Neural-network predictions for possibly hypothetical materials (not first-principles results):

ML-HSEsol gives Ba4Te3S in Pbcn an electronic part of the relative permittivity (ε$_{el}$) of 5.16. ML-HSE gives BeSi$_{2}$O$_{5}$ in #5 an electronic part of the relative permittivity (ε$_{el}$) of 2.35. ML-r²SCAN predicts that Zn$_{10}$Cd$_{5}$Te$_{12}$Se$_{3}$ in #82 has a r2SCAN high-frequency relative permittivity of 7.55. ML-r²SCAN predicts that La3GdCu2O8 in P-1 has a r2SCAN high-frequency relative permittivity of 5.68. ML-r²SCAN predicts that Rb2TeS4 in P-42m has a r2SCAN high-frequency relative permittivity of 4.38. ML-r²SCAN+rVV10 and HSE06 predicts that SrAs$_{2}$H$_{2}$ClO$_{7}$ in #62 has an electronic part of the relative permittivity (ε$_{el}$) of 2.83. ML-r²SCAN predicts that Rb2BeB2O5 in C2/c has an electronic part of the relative permittivity (ε$_{el}$) of 2.45. ML-HSE gives Ba$_{2}$MgPAs in #36 an electronic part of the relative permittivity (ε$_{el}$) of 7.56.